Surrogate-model predictions for known or invented materials (not calculations):

Q: What does ML-r²SCAN+rVV10 with HSE06 band edges give for the NbRh$_{3}$ (110) (Pm-3m)/YAlO$_{3}$ (100) (Pnma) contact (remark: this method failed a lab check)?
A: The n-type Schottky barrier is 3.21 eV.

Q: What does ML-r²SCAN with HSE06 band edges give for PdCu/4H-SiC (0001) (remark: this method failed a lab check)?
A: The n-type Schottky barrier is 1.57 eV.